Estimated by a model fitted to DFT

| Formula | Functional | Remark | W_sep [J/m^2] |
|---|---|---|---|
| tetragonal In (101) grown on hexagonal V2GaC (0001) | surrogate r2SCAN+rVV10 | - | 2.96 |
| NiAl(110) on Sn-ended Zr2SnC(0001) (211 MAX structure) | surrogate r2SCAN+rVV10 | this method has passed no lab check, and failed one on pairs that react | 2.35 |
| tetragonal Mo2N (001) grown on cubic V (110) | surrogate r2SCAN+rVV10 | - | 4.86 |
| film of Au (001) on NiGe (210) | surrogate r2SCAN+rVV10 | this method has passed no lab check, and failed one on pairs that react | 2.21 |